amorphous SiO2/HfO2 gate stack with PoO_x dipole layer
functional: ML-r²SCAN
remark: a learned potential made the glass; this method failed a lab check; the HfO2 is largely crystalline
ΔVT: -0.844 V

amorphous SiO2/HfO2 with a mixed-oxide dipole layer (50% Nd, 50% P)
functional: ML-r²SCAN
remark: a learned potential made the glass; this method failed a lab check; the HfO2 is largely crystalline
ΔVT: -0.439 V

amorphous SiO2/HfO2 with a mixed-oxide dipole layer (75% Sc, 25% Mg)
functional: ML-r²SCAN
remark: a learned potential made the glass; this method failed a lab check; the HfO2 is largely crystalline
ΔVT: -0.185 V

amorphous SiO2/HfO2 with a mixed-oxide dipole layer (75% Ho, 25% Lu)
functional: ML-r²SCAN
remark: a learned potential made the glass; this method failed a lab check; the HfO2 is largely crystalline
ΔVT: -0.314 V

amorphous SiO2/HfO2 with a mixed-oxide dipole layer (75% Hf, 25% Dy)
functional: ML-r²SCAN
remark: a learned potential made the glass; this method failed a lab check; the HfO2 is largely crystalline
ΔVT: -0.205 V

amorphous SiO2/HfO2 with a mixed-oxide dipole layer (50% Ge, 50% Sc)
functional: ML-r²SCAN
remark: a learned potential made the glass; this method failed a lab check; the HfO2 is largely crystalline
ΔVT: -0.090 V

amorphous SiO2/HfO2 with a mixed-oxide dipole layer (75% Ta, 25% In)
functional: ML-r²SCAN
remark: a learned potential made the glass; this method failed a lab check; the HfO2 is largely crystalline
ΔVT: -0.159 V

amorphous SiO2/HfO2 with a mixed-oxide dipole layer (75% Sn, 25% V)
functional: ML-r²SCAN
remark: a learned potential made the glass; this method failed a lab check; the HfO2 is largely crystalline
ΔVT: -0.080 V

amorphous SiO2/HfO2 with a mixed-oxide dipole layer (75% Li, 25% Ac)
functional: ML-r²SCAN
remark: a learned potential made the glass; this method failed a lab check; the HfO2 is largely crystalline
ΔVT: -0.837 V

amorphous SiO2/HfO2 with an oxide layer of 75% Ce and 25% Dy
functional: ML-r²SCAN
remark: a learned potential made the glass; this method failed a lab check; the HfO2 is largely crystalline
ΔVT: -0.458 V

amorphous SiO2/HfO2 with an oxide layer of 75% Al and 25% U
functional: ML-r²SCAN
remark: a learned potential made the glass; this method failed a lab check; the HfO2 is largely crystalline
ΔVT: 0.090 V

amorphous SiO2/HfO2 with an oxide layer of 50% Ra and 50% W, at 10.9×10¹⁴ cations/cm²
functional: ML-r²SCAN
remark: a learned potential made the glass; this method failed a lab check; the HfO2 is largely crystalline
ΔVT: -0.810 V